Predictions of a model fitted to DFT for materials that may not exist.

Task: estimate the ML-HSE06+SOC result for the Cd$_{0.9375}$Mg$_{0.0625}$S$_{0.5}$Se$_{0.5}$/Hg$_{0.25}$Zn$_{0.75}$S$_{0.625}$Te$_{0.375}$ heterojunction, coherently strained to (001)-oriented MgSe$_{0.8125}$Te$_{0.1875}$ (remark: this method failed a lab check).
Answer: band offset VBM(Cd$_{0.9375}$Mg$_{0.0625}$S$_{0.5}$Se$_{0.5}$) − VBM(Hg$_{0.25}$Zn$_{0.75}$S$_{0.625}$Te$_{0.375}$) -0.8 eV

Task: estimate the ML-r2SCAN+U result for KLi$_{3}$Fe(B$_{2}$O$_{4}$)$_{3}$ (C2/c).
Answer: elastic shear modulus 29 GPa

Task: estimate the ML-r2SCAN result for LaPt$_{4}$GaAl$_{2}$ (0001) (R-3m).
Answer: work function 2.5 eV

Task: estimate the ML-r2SCAN with HSE06 band edges result for $\mathrm{Fe_{Ga}}$ in gallium oxide (Ga$_{2}$O$_{3}$) (C2/m) (under the most favorable growth conditions for the defect) (remark: further charges may be stable).
Answer: defect formation energy at mid-gap 0.3 eV